Formula	Space group	Functional	Reflectance (550 nm) [%]
Sc5Ga4Zn	P2/m	ML-DFT-r2SCAN	57.2
Nb7Ni8Sn7Au4	P4/mmm	ML-DFT-r2SCAN	53.1
Mg5TiZn6	Cmmm	ML-DFT-r2SCAN	68.3
Zr2TaTi18Au3	Cmmm	ML-DFT-r2SCAN	57.5
SScAu₄	#216	ML-DFT-r2SCAN	45.9
Ga₃B₁₆Ir₉Pt₄	#6	ML-DFT-r2SCAN	46.4
Se2Hf3	P-3m1	ML-DFT-r2SCAN	43.3
BaNiSn₂Be	#107	ML-DFT-r2SCAN	49.1
Al₅Ag₄Zn₂	#2	ML-DFT-r2SCAN	73.5
Y₄Ir₃RuAu₁₂	#160	ML-DFT-r2SCAN	57.3
Sc₄Pd₂SnAl	#166	ML-DFT-r2SCAN	41.5
Sr₂MnAu₃In₄	#115	ML-DFT-r2SCAN	61.2
YHfBi₂	#166	ML-DFT-r2SCAN	42.6
V₅BaPt₆	#71	ML-DFT-r2SCAN	56.3
MoZn₅Cu₄	#123	ML-DFT-r2SCAN	58.5
CaP3	Pm-3m	ML-DFT-r2SCAN	44.2
YTiPd2	P4/mmm	ML-DFT-r2SCAN	50.0
Nd₆Nb₁₂Si₁₃	#72	ML-DFT-r2SCAN	50.3
Ca₂Fe₂AgPd₃	#51	ML-DFT-r2SCAN	54.3
Zr₂PtCu	#11	ML-DFT-r2SCAN	51.6
La₂YScSb₄	#10	ML-r2SCAN+rVV10	39.0
BaY₂La₃	#186	ML-DFT-r2SCAN	63.2
ZnMn₇O₁₂	#204	ML-r2SCAN+U	15.3
Sb₄CO₃	#13	ML-DFT-r2SCAN	36.0